ML estimates for materials that may not exist (not first-principles results):

* NbTa2ZrAs2C2 (space group P-3m1): ML-r2SCAN mean sound speed 4.03 km/s